Neural-network predictions for known or invented materials:

When a dilute Hf solute in W [P63/mmc] is calculated with ML-r2SCAN meta-GGA, the enthalpy of solution from the pure element is 0.23 eV.
When an isolated W solute atom in omega-Hf is calculated with ML-r2SCAN meta-GGA, the enthalpy of solution from the pure element is 1.28 eV.
When an isolated Y solute atom in Sb [R-3m] is calculated with ML-r2SCAN+rVV10, the enthalpy of solution from the pure element is -1.10 eV.
We ran ML-r2SCAN meta-GGA on an isolated Al solute atom in Cu [Pm-3n] and found that its enthalpy of solution from the pure element is -0.61 eV.